Crystal	Space group	Case	Method	Remark	Result
CeHf3O8	P1	temperature: 300	ML-DFT-r2SCAN	-	mean κ_lat at room temperature with no phonon–isotope scattering (r2SCAN phonon BTE) 5 W/(m·K)
rhombohedral HfCu9Mo3O20	R-3, No. 148	W incorporated on the Mo sublattice	an ML model of the study of a defect (r2SCAN, against HSE06's band edges)	further charges may be stable	ΔE_f of the defect at midgap under optimal growth conditions for its formation 0.5 eV
rhombohedral CaAl2As2O7	R32, No. 155	(10-11)-oriented surface	ML-DFT-r2SCAN	-	surface energy σ 1.0 J/m^2
trigonal SiO2(10-10)/monoclinic HfZrO4(001) [ferroelectric hafnia (100)] heterojunction	-	-	ML-r2SCAN+rVV10 with HSE06 band edges	-	valence band step from the substrate to the film -0.9 eV
ZnCdSe (Zn content 93.75%)/ZnSe heterojunction grown on Ge(110)	-	-	ML-HSE06 + SOC	this method failed a lab check	valence band step from the second layer to the first layer 0.0 eV
cubic HoRh(110) on a hexagonal Ti5Si3(10-10) substrate	-	-	ML-r2SCAN+rVV10	this method failed a lab check	work per unit area to separate the interface into two free surfaces 3.5 J/m^2
monoclinic RbCrSnSe4	Pm, No. 6	(11-2)-oriented surface, from the bulk band edges	ML-DFT-HSE06	-	VBM depth below vacuum 5.5 eV
trigonal diiron silicide	P-3m1, No. 164	(0001)-oriented surface	ML-DFT-r2SCAN	-	work function Φ 4.1 eV
hexagonal carbon	P6_3/mmc, No. 194	dilute Ru solute	ML-r2SCAN+rVV10	-	solution energy relative to the elemental solute 5.3 eV
amorphous Al65Mg35 oxide	-	-	ML-r2SCAN+rVV10	a learned potential made the glass	formation energy E_f -3.1 eV atom⁻¹
La3Mn3AsP2O3	P4/mnc	-	ML-r2SCAN and HSE06	-	clamped-ion dielectric permittivity ε(∞) 8
In0.4375Al0.5625As/Zn0.125Mg0.875S0.375Se0.625 on InP(110)	-	-	ML-HSE06 + SOC	this method failed a lab check	valence band step from the second layer to the first layer 1.7 eV
Bi28.9Y8.5Ta5.1O35.1N22.4 glass	-	-	ML-r2SCAN with HSE06's shift	a learned potential made the glass; this method failed a lab check	estimated E_g (Tauc) 2.5 eV
K4CdAsP	Cm	-	ML-GW (G0W0 from HSE06)	-	estimated band gap 1.8 eV
Cu3Ni on amorphous Al2O3	-	-	ML-DFT-r2SCAN	a learned potential made the glass; this method failed a lab check	EWF 4.2 eV
Mg3O2S	I-4	-	ML-DFT-r2SCAN	-	mean κ_lat at room temperature with no phonon–isotope scattering (r2SCAN phonon BTE) 19 W/(m·K)